Machine-learning estimates, not calculations

Within ML-r2SCAN, the N interstitial carrying total charge -3 in SiC (P63mc) (4H) is found to have a migration barrier of 2.55 eV.